# A fitted model's guesses for possibly hypothetical materials (not calculations)

ML-DFT-r2SCAN gives Zn8Ga2Cu6AgAu [Pmm2] a reflectance (550 nm) of 71 %.
ML-r2SCAN+rVV10 predicts that P2/c ZnWO4(110) on Fm-3m Cs2PbCl6(100) has a shortest distance across of 2.6 Å.
ML-r2SCAN+rVV10 and r2SCAN gives MgCr6Bi2Te4S9 [Pc] a hole polaron binding of 19 meV.
ML-r2SCAN+rVV10 gives the (10-1) surface of CaIn2As2 [P1] (from the bulk band edges) an electron affinity of 3.2 eV.
ML-DFT-r2SCAN gives Mg8Cd3ZnS12 [P1] a mean phonon frequency of 226 cm-1.
ML-DFT-r2SCAN gives TaNCu4 [F-43m] an interband ε2 (1 eV) of 37.
ML-DFT-r2SCAN gives Ti4PS3 [I4/mmm] a resistivity times mean free path of 11 ×10⁻¹⁶ Ω m².
ML-DFT-HSE06 predicts that Sr12I2Br3N6Cl [C2] has a predicted least direct gap with spin-orbit coupling of 2.8 eV.
ML-DFT-r2SCAN gives ScInGe [I41/amd] a resistivity times mean free path of 19 ×10⁻¹⁶ Ω m².
ML-DFT-r2SCAN gives NaPt6Ge4 [P-6m2] an elastic constant (C11) of 231 GPa.
ML-DFT-r2SCAN gives VGaIr2Pt2Rh2 [Cm] an elastic constant (C33) of 457 GPa.
ML-DFT-r2SCAN gives YPt2Au3 [P6/mmm] a reflectance (633 nm) of 58 %.
ML-r2SCAN+rVV10 and r2SCAN gives CaSb2S4 [P1] a largest thickness coupling k2 of 12.9 %.
ML-r2SCAN+rVV10 gives K2ErTmTe2Se2 [Ama2] a zero point energy of 21 meV/atom.
ML-DFT-HSE06 gives Y2Ag3BiS6 [C2/m] a reflectance below the gap of 0.23.
ML-DFT-r2SCAN predicts that Ca2ScZn2 [C2/c] has an interband ε2 (0.5 eV) of 77.
ML-HSE06 + spin-orbit coupling predicts that the junction between In0.5Ga0.5As0.9375Sb0.0625 and CdSeTe (6.25% Te), (001) orientation, at the in-plane lattice constant of InP has a predicted second layer's gap of 1.2 eV.
ML-DFT-r2SCAN gives Ca7In2Ag14Bi14O43 [P3m1] a universal anisotropy index of 0.8.
ML-r2SCAN + spin-orbit coupling predicts that NbO(AsO4) [Cc] has a conduction spin splitting of 0 meV.
ML-DFT-r2SCAN gives LiBa4Si4N8F [P4nc] a strongest infrared line of 770 cm-1.
ML-DFT-r2SCAN predicts that Sr2Pd3Ge [R-3m] has a states at Fermi level of 0.41 per eV per atom.
ML-r2SCAN+rVV10 predicts that YZn(100)/CdF2(110) has a shortest distance across of 2.2 Å.
ML-r2SCAN shifted to the HSE06 gap predicts that La4HfMo2Cl2O12 [Pnc2] has a birefringence at long wavelengths of 0.08.